Predictions of a model fitted to DFT for real and hypothetical materials (not calculations)

glassy Se₅₂Te₃₅Hf₁₃
functional: ML-r2SCAN with HSE06's shift
remark: a learned potential made the glass; this method failed a lab check
predicted Tauc gap: 0.97 eV

PaScIr [#189], neutral Ir vacancy defect, Ir-rich conditions
functional: ML-r²SCAN
formation energy: 3.44 eV

LaYb₃Y₂S₉ [#10]
functional: ML-r²SCAN
predicted band gap: 0.05 eV

glassy Lu₂O₃-doped ZrO₂ (8.1 mol% Lu₂O₃)
functional: ML-r2SCAN+rVV10
remark: a learned potential made the glass
formation energy: -3.69 eV/atom

V₂Ru₂N [#166]
functional: ML-r²SCAN
shear modulus: 150 GPa

Ag2GeSeS2 [Cc]
functional: ML-r²SCAN
predicted band gap: 0.80 eV

ScMg₃In₄ [#139], migration of the Sc vacancy, path: the easiest
functional: ML-r2SCAN+rVV10 on a learned potential's paths
migration barrier: 1.55 eV

glassy Al₂O₃-Sc₂O₃-SiO₂ (33.1 mol% Al₂O₃ and 28.2 mol% Sc₂O₃, balance SiO₂)
functional: ML-HSE06
remark: a learned potential made the glass
predicted gap with tail states: 5.48 eV

Sc₂HfZn₅ [#191]
functional: ML-r²SCAN
plasma frequency: 3.96 eV

PtO(SO₄) [#15]
functional: ML-r2SCAN+U and HSE06
electronic permittivity: 5.39

α-In₂Se₃ monolayer (tetrahedral In down) supported on Zn(101̄0)
functional: ML-r2SCAN+rVV10
unrelaxed work of separation: 0.31 J/m²

TiAl₂ contact on diamond(111)
functional: ML-r2SCAN with HSE06 band edges
remark: this method failed a lab check
electron barrier: 4.07 eV

In0.1875Ga0.8125N/Al0.25Ga0.75N on AlN(0001)
functional: ML-HSE06 with spin–orbit coupling
remark: this method failed a lab check
electron barrier from the first layer into the second: 0.89 eV

Sr₂Li₂YCuO₇ [#82]
functional: ML-r2SCAN, quasi-harmonic to first order
mean linear thermal expansion at 300 K by r2SCAN: 15.1 10⁻⁶/K

ScZr₃F₁₅ [#5]
functional: ML-r²SCAN
remark: without LO-TO splitting
highest zone-center phonon: 659 cm⁻¹

SrBi₂O₄ [#12], substitutional Ca impurity at the Bi site
functional: ML-HSE06
remark: further charges may be stable
transition level above valence band (+1/0): 0.71 eV

Pt host with F solute at T = 450 K
functional: ML-r²SCAN
free energy of segregation to grain boundaries: -0.68 eV

Mg₃TcGa₂ [#65]
functional: ML-r²SCAN
predicted band gap: 0.00 eV

VOBr₃ in bilayer form
functional: ML-r2SCAN+rVV10
remark: this method failed a lab check
work of separation: 0.189 J/m²

ZnO/Al0.5625Ga0.4375N on AlN(0001)
functional: ML-HSE06 with spin–orbit coupling
remark: this method failed a lab check
hole barrier from the first layer into the second: 0.59 eV

Ta₃VTe₆ [#182], neutral Te vacancy defect, Te-rich conditions
functional: ML-r2SCAN+rVV10
formation energy: 3.49 eV

WSSe monolayer (S side down) supported on Td-WTe₂
functional: ML-r2SCAN+rVV10
unrelaxed work of separation: 0.26 J/m²

WSeS [#187], S vacancy defect
functional: ML-HSE06
remark: further charges may be stable
transition level above valence band (0/-1): 1.02 eV

InAs/In0.25Al0.1875Ga0.5625As on ZnTe(001)
functional: ML-HSE06 with spin–orbit coupling
remark: this method failed a lab check
electron barrier from the first layer into the second: 0.37 eV